Properties predicted by machine learning for materials that may not exist (not calculations):

formula & symmetry & functional & formation enthalpy [eV per atom] \\
\hline
BaPdGa & P21/c, No. 14 & ML-r2SCAN meta-GGA & -0.69 \\
Co6Sn4B & P63/mmc, No. 194 & ML-DFT (PBEsol) & -0.18 \\
Ca3Hf16Ta8In9C9N3 & C2/c & ML-r2SCAN meta-GGA & -0.80 \\
Ta2H28WC29O9 & P21, No. 4 & ML-r2SCAN+rVV10 & -0.34 \\